Within ML-r2SCAN meta-GGA, ThFeSi (space group I41md) is found to have a bulk modulus K of 104 GPa.

Within ML-r2SCAN meta-GGA, In2Ga2FeGe2Rh (space group P-6m2) is found to have a bulk modulus K of 89 GPa.

Within ML-r2SCAN meta-GGA, GaSc4La5 (space group P4/mmm) is found to have a bulk modulus K of 38.0 GPa.

Within ML-r2SCAN meta-GGA, CoPt3Cu3 (space group R3m) is found to have a bulk modulus K of 211 GPa.

Zr3Ti4Al16Co2CuIr4 (space group P-43m) was studied in ML-r2SCAN meta-GGA, where its bulk modulus K equals 154 GPa.

Ta3NaO8 (space group P2_1/c) was studied in ML-r2SCAN meta-GGA, where its bulk modulus K equals 124 GPa.

GaAuO3 (space group C2/m) was studied in ML-r²SCAN+U, where its bulk modulus K equals 106 GPa.

Within ML-r2SCAN meta-GGA, AgPu2Na3S2O4 (space group P-1) is found to have a bulk modulus K of 63 GPa.

Au5Ag4Zn6Mn (space group P4/mmm) was studied in ML-r2SCAN meta-GGA, where its bulk modulus K equals 119 GPa.

Ta3ZrSr4Se12 (space group Im-3m) was studied in ML-r2SCAN meta-GGA, where its bulk modulus K equals 70 GPa.

Within ML-r²SCAN+rVV10, Ti2Ba6GeSe6S6 (space group Cmcm) is found to have a bulk modulus K of 43.7 GPa.

Within ML-r2SCAN meta-GGA, Ba3Ca21Ge7Au7 (space group P-3m1) is found to have a bulk modulus K of 36.3 GPa.

Within ML-r2SCAN meta-GGA, GaNiLaN (space group P4/nmm) is found to have a bulk modulus K of 123 GPa.

Within ML-r²SCAN+rVV10, CsGdHgS3 (space group Cmcm) is found to have a bulk modulus K of 31.0 GPa.

Zr4ON3F5 (space group P6222) was studied in ML-r2SCAN meta-GGA, where its bulk modulus K equals 176 GPa.

Within ML-r2SCAN meta-GGA, Co3La7 (space group P6_3mc) is found to have a bulk modulus K of 36.0 GPa.